# Properties predicted by machine learning for known or invented materials

Calculations on Ba3BiLiO6 [C2/c] with ML-r2SCAN yield a CBM effective mass of 0.69 m0.
Calculations on B2FKMgO6Zn2 [P-31c] with ML-r2SCAN yield a high-frequency dielectric constant of 2.69.
With ML-HSE06, we obtain for B5C2N3Na2 [C2/c] a high-frequency dielectric constant of 5.04.
Calculations on ZnO(000-1) with a Be overlayer with ML-r2SCAN yield an areal energy density of the interface of -4.40 J/m2.
Calculations on Zr in Al at 500 K with ML-r2SCAN yield a grain boundary segregation free energy of -0.45 eV.
Calculations on AlNb3Ti4 [Im-3m] with ML-r2SCAN yield a formation enthalpy of -0.06 eV/atom.
With ML-r2SCAN, we obtain for AlCaCu14Sc2Si2 [Pm] an intraband plasma frequency of 3.68 eV.
Calculations on the N4Ti4Zr (110) surface [I4/m] with ML-r2SCAN yield a workfunction of 2.77 eV.